Machine-learned estimates follow: all values approximate what the named method would give, and none is a calculation or measurement. Some random noise has been added.

In this work, the relaxed work of separation (impurity left on the energetically preferred surface) for Mo(110) deposited over 12.2 atoms/nm² of S on Ti-terminated PbTiO3(100) (remark: this method failed a lab check: a work of adhesion's change between two substrates) at the surrogate r2SCAN+rVV10 level is 0.52 J m-2.
The short answer is that the surrogate r2SCAN meta-GGA relaxed interfacial work of separation for the Cu(001)/V2O5(001) junction incorporating B at 4.9 atoms per nm² (remark: not checked against measurements) is 1.1 J m-2.
The binding energy for neutral defects (positive = bound) for Y at the In position next to vanadium in an interstitial position in ZB InP, according to surrogate HSE06 hybrid DFT, is about 1.0 eV.
The predicted dopant segregation energy (positive if the dopant prefers the semiconductor interior to every interface site) for a substitutional S atom at an interface site in the a-Y0.8Sr0.2O1.4/Si(100) stack (remark: an idealized interface; a learned potential made the glass), using surrogate r2SCAN meta-GGA, is about -0.86 eV.
Note on substitutional Sb located at the Si(111)/Mo3Ge (A15) boundary (remark: an idealized interface): dopant segregation energy (best interface site relative to the semiconductor interior, negative if the interface is preferred) with surrogate r2SCAN meta-GGA is about -0.68 eV.
Surrogate r2SCAN meta-GGA predicts the relaxed interfacial work of separation for WO3(001) coated with Fe(110), with 12.9 S atoms per square nanometre at the boundary (remark: not checked against measurements) to be 0.1 J m-2.
Checked the surrogate r2SCAN meta-GGA film-substrate work of separation (including relaxation, with the impurity remaining on the surface where it is more stable) for the Ag(111)-on-VN(001) interface carrying 1/3 ML of P (remark: not checked against measurements) and got 0.64 J m-2.
The entry for a cluster of four Ge substituted next to a vacancy in diamond cubic Si (Fd-3m) with one vanadium atom in an interstitial position attached records the surrogate HSE06 hybrid DFT interstitial detachment energy (cost of moving the added interstitial far from the cluster, all species neutral) as 2.7 eV.
The surrogate HSE06 hybrid DFT data give the pair binding energy for neutral pair from neutral constituents (energy cost of separating the pair) for the P–Zn complex (P_O–Zn_i) in hexagonal lanthanum sesquioxide as 3.8 eV.
The table lists the surrogate r2SCAN+rVV10 relaxed work of separation (impurity left on the energetically preferred surface) for a film of Cu(111) on RuO2(100) with N impurities at 1.2e15 cm⁻² at the interface (remark: this method has passed no lab check, and failed one on pairs that react) as 0.48 J m-2.
Method: surrogate HSE06 hybrid DFT; property: binding energy (positive if they attract) (between neutral defects); structure: a Nb–Te defect pair (Nb$_{\mathrm{i}}$–Te$_{\mathrm{Ge}}$) in diamond-cubic germanium; value: 0.9 eV.
Note that the surrogate HSE06 hybrid DFT binding energy Eb (neutral pair from neutral constituents, energy cost of separating the pair) for the carbon–antimony complex (C_O–Sb_O) in C-type Y2O3 is 1.9 eV.
We report the surrogate r2SCAN meta-GGA relaxed separation energy per unit area for the TiN(001)/LaAlO3(11-20) interface with 6.2 atoms of B per square nanometre (remark: not checked against measurements) as about 1.1 J m-2.
Surrogate HSE06 hybrid DFT | Mo on Si's site next to Y on Si's site in diamond cubic Si (Fd-3m) | binding energy (positive if they attract) (between neutral defects) | 2.9 eV
In surrogate r2SCAN meta-GGA, the relaxed work of separation (cost per unit area of detaching the film, with the impurity on the more favourable face) associated with the Os(0001)/Ta2C(01-12) junction incorporating P at 14.4 atoms per nm² (remark: not checked against measurements) is 2.9 J m-2.
Surrogate HSE06 hybrid DFT binding energy (positive if they attract) (between neutral defects) for the Ni-Si pair (Niᵢ–Si_{O}) in rutile germania (#136): about 3.1 eV.
